All results below come from a machine-learned surrogate that estimates what the named method would give; none is a calculation or measurement. Some random noise has been added.

For an overlayer of In(101) on zircon-type ScPO4(100) with 2.6 atoms/nm² of F at the buried interface (remark: this method failed a lab check: a work of adhesion's change between two substrates), we find the surrogate r2SCAN+rVV10 work of adhesion (energy per area to part the interface into relaxed surfaces, leaving the impurity where the energy is lower) to be 0.7 J/m2.
The surrogate HSE06 result for the pair binding energy (energy of the isolated neutral defects minus that of the neutral pair) of a defect pair in bulk 2H-MoS2 with one Co atom in an interstitial position next to an extra Zr atom between lattice sites is about 1.05 eV.
At the surrogate r2SCAN level, the relaxed work of separation (cost per unit area of detaching the film, with the impurity on the more favourable face) for the Sn(100)/Ti-ended Ti2GaC(0001) (211 MAX structure) stack with 8.2e14 atoms/cm² of N between the layers (remark: not checked against measurements) is 0.98 J/m2.
With surrogate r2SCAN, the segregation energy (final minus initial energy as the dopant leaves the semiconductor interior for the best interface site) for an interstitial Sc atom at the interface of SiGe(110) with an overlayer of Mo (remark: an idealized interface) is about -3.0 eV.
Density functional theory with surrogate r2SCAN+rVV10 puts the interfacial work of separation for the Al(111)/Nb-ended aluminium diboride-type NbB2(0001) boundary decorated with S at an areal density of 13.7 nm^-2 (remark: this method has passed no lab check, and failed one on pairs that react) at 1.4 J/m².
If surrogate r2SCAN is used for an interstitial F atom at the buried interface of amorphous In0.8Nb0.2O1.7-covered Si(001) (remark: an idealized interface; a learned potential made the glass), the resulting segregation energy (negative when the best interface site is more stable than a site inside the semiconductor) is -2.33 eV.
For Sc at an interstitial site at an interface site in the ZrSi/Si(110) stack (remark: an idealized interface), the segregation energy (dopant energy at the best interface site minus that inside the semiconductor) at the surrogate r2SCAN level of theory is -1.1 eV.
System: the N interstitial trapped by a single B3V defect in germanium; functional: surrogate HSE06; incremental binding energy (separate cluster and interstitial minus the combined complex, all neutral): about 4.01 eV.
Result for the H interstitial at the interface between NiGe (MnP type) and Si(001) (remark: an idealized interface), surrogate r2SCAN level, segregation energy (energy change on moving the dopant from inside the semiconductor to its most stable interface site): -1.04 eV.
